Quick answer: GeBiIO₂ has a room-temperature ML-estimated bulk modulus of 46 gigapascals.
Input parameters for MoBr2: ML-estimated bulk modulus K = 15.0 GPa